PtAl2/Cd2SeTe(001) Schottky contact
functional: ML-r2SCAN with HSE06 band edges
remark: this method failed a lab check
n-SBH: -0.01 eV

ScPt3/CdSe(0001) Schottky contact
functional: ML-r2SCAN with HSE06 band edges
remark: this method failed a lab check
n-SBH: -0.30 eV

Ti4P3/InGaAs2(001) Schottky contact
functional: ML-r2SCAN with HSE06 band edges
remark: this method failed a lab check
n-SBH: -0.02 eV

YAu/CdS(0001) Schottky contact
functional: ML-r2SCAN with HSE06 band edges
remark: this method failed a lab check
n-SBH: -0.34 eV

Ho/GaN(10-10) Schottky contact
functional: ML-r2SCAN with HSE06 band edges
remark: this method failed a lab check; 4f levels left out
n-SBH: 0.67 eV

HfRh3 on AlGaN2(10-10)
functional: ML-r2SCAN with HSE06 band edges
remark: this method failed a lab check
n-SBH: 2.04 eV

TiSb on Si(110), with segregated Te
functional: ML-r2SCAN with HSE06 band edges
remark: this method failed a lab check
n-SBH: 0.19 eV

Ti5Sn3/Si(111) Schottky contact
functional: ML-r2SCAN with HSE06 band edges
remark: this method failed a lab check
n-SBH: 0.34 eV

HfAl3/Cd2SeTe(110) Schottky contact
functional: ML-r2SCAN with HSE06 band edges
remark: this method failed a lab check
n-SBH: -0.22 eV

PdCu3/AlGaN2(000-1) Schottky contact
functional: ML-r2SCAN with HSE06 band edges
remark: this method failed a lab check
n-SBH: 2.87 eV

HfGa3/GaN(000-1) Schottky contact
functional: ML-r2SCAN with HSE06 band edges
remark: this method failed a lab check
n-SBH: 0.72 eV

TaS2/Ga2AsSb(110) Schottky contact
functional: ML-r2SCAN with HSE06 band edges
remark: this method failed a lab check
n-SBH: 0.15 eV

Ag3Sn/InGaAs2(001) Schottky contact
functional: ML-r2SCAN with HSE06 band edges
remark: this method failed a lab check
n-SBH: 0.02 eV

VPd2/4H-SiC(000-1) Schottky contact
functional: ML-r2SCAN with HSE06 band edges
remark: this method failed a lab check
n-SBH: 1.17 eV

TiP/O-terminated diamond(001) Schottky contact
functional: ML-r2SCAN with HSE06 band edges
remark: this method failed a lab check
n-SBH: 3.10 eV

VB2/InP(001) Schottky contact
functional: ML-r2SCAN with HSE06 band edges
remark: this method failed a lab check
n-SBH: 0.29 eV